# Estimates from a network trained on simulations for known or invented materials (not simulated directly)

AgIn3P2Se2 in P-4m2, Cu on P's site by ML-HSE06 (remark: further charges may be stable) → acceptor ionization energy (0/1−) 0.56 eV
CdIn4As4Te in R3m, As-site vacancy (V_As) by ML-HSE06 (remark: further charges may be stable) → acceptor ionization energy (0/1−) 0.51 eV
HgAl2Se4 in I-4, Hg-on-Al antisite defect (Hg_Al) by ML-r²SCAN+rVV10 with HSE06 band edges (remark: further charges may be stable) → acceptor ionization energy (0/1−) 0.69 eV
Sr2GaAlPo5 in Cmc21, Ga-on-Al antisite defect (Ga_Al) by ML-r²SCAN+rVV10 with HSE06 band edges (remark: further charges may be stable) → acceptor ionization energy (0/1−) 1.05 eV
KAuIn2S4 in P21/c, In-site vacancy (V_In) by ML-r²SCAN with HSE06 band edges (remark: further charges may be stable) → acceptor ionization energy (0/1−) 0.83 eV
CaAu2O4 in I41/a, N incorporated on the O sublattice (N_O) by ML-HSE06 (remark: further charges may be stable) → acceptor ionization energy (0/1−) 2.58 eV
Ba4Ge3O10 in I4/mmm, K on Ba's site by ML-HSE06 (remark: further charges may be stable) → acceptor ionization energy (0/1−) 0.26 eV
CdSnAsP in I212121, C incorporated on the P sublattice (C_P) by ML-r²SCAN+rVV10 with HSE06 band edges (remark: further charges may be stable) → acceptor ionization energy (0/1−) 0.01 eV